Machine-learning estimates, not calculations

Crystal, Theory, Remark, Separation work [J m⁻²]
P63/mcm Hf5Al3N(10-10) on Fddd BaAu2P4(001), ML-predicted r²SCAN+rVV10, this method failed a lab check: work of separation, 2.84
Rb2Se(110) deposited on NdScO3(100), ML-predicted r²SCAN+rVV10, -, 0.84
Nb3Ge(100) deposited on Ni5Ge3(110), ML-predicted r²SCAN+rVV10, -, 3.86
Au(111) deposited on TbZn(110), ML-predicted r²SCAN+rVV10, -, 2.83
Fm-3m NiSi2(110) on Im-3m Li(110), ML-predicted r²SCAN+rVV10, -, 2.03
Im-3m Ta(111) on Fm-3m Mg2Sn(111), ML-predicted r²SCAN+rVV10, this method failed a lab check: work of separation, 3.05
P63/mmc Os(10-10) on Pnma Pt2Ge3(100), ML-predicted r²SCAN+rVV10, -, 3.73
P-3m1 PtTe2(0001) on F-43m CdSe(110), ML-predicted r²SCAN+rVV10, this method failed a lab check: work of separation, 0.3
PtSe2(0001) deposited on Ca4Sb2O(001), ML-predicted r²SCAN+rVV10, this method failed a lab check: work of separation, 0.59
Fm-3m Al(100) on Fm-3m Pd(111), ML-predicted r²SCAN+rVV10, -, 4.75
VH2(111) deposited on Fe4N(110), ML-predicted r²SCAN+rVV10, -, 3.09
FeRh(110) deposited on YPd3(100), ML-predicted r²SCAN+rVV10, -, 3.57